Machine-learning estimates, not calculations

| Crystal | Functional | Remark | Ideal work of separation [J m-2] |
|---|---|---|---|
| Pt(100) (Fm-3m)/LaRhO3(110) (Pnma) | surrogate r²SCAN+rVV10 | this method failed a lab check: work of separation | 2.38 |
| I-43d Y2C3(110) on Pm-3m FeCo(110) | surrogate r²SCAN+rVV10 | - | 2.52 |
| HfSi2(010) (Cmcm)/ZnIn2Se4(100) (I-4) | surrogate r²SCAN+rVV10 | this method failed a lab check: work of separation | 1.32 |
| Zn(0001) on TiAl-ended Ti3AlN(001) (antiperovskite structure) | surrogate r²SCAN+rVV10 | this method has passed no lab check, and failed one on pairs that react | 2.1 |
| MnIr(110) (P4/mmm)/Rb2PtCl6(110) (Fm-3m) | surrogate r²SCAN+rVV10 | this method failed a lab check: work of separation | 1.35 |
| LuS(100) (Fm-3m)/NbIr(100) (P4/mmm) | surrogate r²SCAN+rVV10 | - | 3.2 |
| TiRu(110) (Pm-3m)/Ni3C(01-12) (R-3c) | surrogate r²SCAN+rVV10 | - | 4.56 |
| TiAl(101) (P4/mmm)/TiSi(001) (Pnma) | surrogate r²SCAN+rVV10 | - | 3.06 |
| I4/mmm NbGa3(001) on Pm-3m LaMg(110) | surrogate r²SCAN+rVV10 | - | 2.41 |
| TiB2(0001) (P6/mmm)/CaNb2O6(010) (Pbcn) | surrogate r²SCAN+rVV10 | this method failed a lab check: work of separation | 2.89 |
| YIr2(100) (Fd-3m)/BeS(100) (F-43m) | surrogate r²SCAN+rVV10 | this method failed a lab check: work of separation | 2.04 |
| P4/mbm Hf3Si2(110) on Pnma Ca2Sn(100) | surrogate r²SCAN+rVV10 | this method failed a lab check: work of separation | 1.81 |
| TbZn(110) (Pm-3m)/LaRh(010) (Cmcm) | surrogate r²SCAN+rVV10 | - | 1.7 |
| MgPd(110) (Pm-3m)/Cu3NbSe4(110) (P-43m) | surrogate r²SCAN+rVV10 | this method failed a lab check: work of separation | 1.21 |
| P4/nmm ThOSe(001) on F-43m SiC(110) | surrogate r²SCAN+rVV10 | - | 0.45 |
| Ag(001)/CaMoO4(112) | surrogate r²SCAN+rVV10 | this method failed a lab check: a work of adhesion's change between two substrates | 0.59 |
| Sr4P2O(001) (I4/mmm)/AlN(10-10) (P63mc) | surrogate r²SCAN+rVV10 | - | 2.07 |
| I-42d ZnSnP2(100) on Amm2 BaTiO3(100) | surrogate r²SCAN+rVV10 | - | 0.64 |
| Pa-3 MgSe2(100) on Fm-3m KH(100) | surrogate r²SCAN+rVV10 | - | 0.35 |
| AgMg(110)/PdCoO2(01−11) | surrogate r²SCAN+rVV10 | this method has passed no lab check, and failed one on pairs that react | 2.56 |
| P63/mmc PtSb(10-10) on P63/mmc Sr(0001) | surrogate r²SCAN+rVV10 | - | 1.91 |
| HfB2(10-11) (P6/mmm)/Hf5Ge3(10-10) (P63/mcm) | surrogate r²SCAN+rVV10 | - | 4.25 |
| Zr3O(11-23) (R-3c)/Ba3P4(100) (Fdd2) | surrogate r²SCAN+rVV10 | this method failed a lab check: work of separation | 2.46 |
| InAs(110) (F-43m)/ScNiBi(110) (F-43m) | surrogate r²SCAN+rVV10 | - | 1.83 |